Values estimated by a neural network for real and hypothetical materials (not calculations):

ML-DFT-r2SCAN run on NaHf2C3 (P-3m1, No. 164) finished: shear modulus G = 62 GPa
ML-DFT-r2SCAN run on CaSnSe3 (P-1, No. 2) finished: electronic contribution to the dielectric constant = 6.55
ML-DFT-r2SCAN run on YIr2 on Ga2AsP(001) finished: interfacial energy = 0.29 J m⁻²
ML-DFT-r2SCAN run on Ba2Sn2ZrTi3O12 (P1), (-111) surface finished: specific surface energy = 0.86 J m⁻²
ML-r2SCAN+rVV10 run on HgTiF6·6H2O (R-3, No. 148) (remark: without LO-TO splitting) finished: highest Γ-point phonon frequency = 3648 cm^-1
ML-HSE06 + SOC run on In0.1875Al0.0625Ga0.75As/In0.0625Al0.9375P0.125Sb0.875 heterojunction on InP(001) (remark: this method failed a lab check) finished: valence-band edge of In0.1875Al0.0625Ga0.75As above that of In0.0625Al0.9375P0.125Sb0.875 = -0.28 eV
ML-DFT-r2SCAN run on LaRu2 on 3C-SiC(001) finished: interfacial energy = 0.91 J m⁻²
ML-r2SCAN+rVV10 with HSE06 band edges run on SrMg2As2(0001) covered by NbGa3(112) (remark: this method failed a lab check) finished: n-type SBH = 0.78 eV
ML-DFT-r2SCAN run on BaMg5P4 (P-3m1, No. 164) finished: formation energy per atom = -0.94 eV/atom
ML-r2SCAN+rVV10 run on Ru(0001) bonded to Ti-terminated 211 MAX-type Ti2GaC(0001) (remark: this method failed a lab check) finished: separation work = 5.82 J m⁻²
ML-DFT-HSE06 run on Si6BiAs9Se6 (Imm2, No. 44) finished: predicted band gap Eg = 1.14 eV
ML-DFT-r2SCAN run on CsNaGdTaO5 (P4/nmm, No. 129), V_O (q = 0) center, O-rich regime finished: energy of formation = 6.23 eV
ML-DFT-HSE06 run on Na2ZnSi2O6 (Fdd2, No. 43) finished: predicted band gap Eg = 5.74 eV
ML-DFT-r2SCAN run on non-crystalline SiCO (atomic ratio Si:C:O = 50:44:6, mass density 2.305 g cm⁻³) (remark: a learned potential made the glass) finished: static dielectric constant = 11.0
ML-DFT-r2SCAN run on Ce2SbAsSe4 (P4/mmm) (remark: without LO-TO splitting) finished: highest Γ-point phonon frequency = 193 cm^-1
ML-r2SCAN with HSE06's shift run on non-crystalline NiGeSe (atomic ratio Ni:Ge:Se = 27:18:55) (remark: a learned potential made the glass; this method failed a lab check) finished: predicted Eg (Tauc) = 1.62 eV
ML-DFT-HSE06 run on BaMg2BiAs3 (P1, No. 1) finished: predicted band gap Eg = 1.07 eV
ML-DFT-r2SCAN run on BeTaN2 (P6_3mc, No. 186), (10-10)-oriented surface finished: ΔE_S* (r2SCAN) = -2.43 eV
ML-DFT-r2SCAN run on a-HfO2 with an IrSr metal gate, interfacial oxygen 4.5 nm⁻² (remark: a learned potential made the glass) finished: W_sep (unrelaxed) = 2.78 J m⁻²
ML-r2SCAN+rVV10 run on amorphous Ge40Te39S21 (remark: a learned potential made the glass) finished: ΔE_form = -0.04 eV/atom
ML-DFT-r2SCAN run on TaBr3 (Pm-3m), (211) surface finished: electron work function = 4.80 eV
ML-DFT-r2SCAN run on LiCuB3N3I2 (Imm2), (110) surface finished: specific surface energy = 0.54 J m⁻²
ML-r2SCAN+rVV10 run on TiOF2 (Pnna, No. 52) finished: electron band mass = 2.76 m_0
an ML model of the study of adsorption in HSE06+D4 (starting from r2SCAN's structures) run on PuSn (Pnma, No. 62), (210)-oriented surface finished: ΔE_ads of H (HSE06-D4) = -0.34 eV
ML-r2SCAN+U run on BaV(PO4)2 (R3m) finished: effective hole mass = 6.4 m_0
ML-DFT-r2SCAN run on ScIr2O6 (P4_2/mnm, No. 136) finished: bulk modulus K = 248 GPa
ML-r2SCAN+rVV10 with HSE06 band edges run on CaGe2O5(10-1) covered by TmTl(111) (remark: this method failed a lab check; 4f levels left out) finished: n-type SBH = 0.74 eV
ML-r2SCANh run on Zn2In2Ga3As9 (P3, No. 143) finished: electronic contribution to the dielectric constant = 11.7
ML-DFT-r2SCAN run on Y2O2Te (I4/mmm), Y and Te on each other's sites, charge: 0 finished: ΔE for site exchange of a nearby atom pair = 10.61 eV
ML-r2SCAN+U run on BeNiO2 (I4_1/amd, No. 141) finished: bulk modulus K = 216 GPa
an ML model of a learned potential run on non-crystalline GaGeSbS (atomic ratio Ga:Ge:Sb:S = 24:9:9:58) finished: density = 3.54 g/cm^3
ML-DFT-r2SCAN run on ZnCu9IrRh3 (P4_2/nmc, No. 137), (203)-oriented surface finished: specific surface energy = 1.82 J m⁻²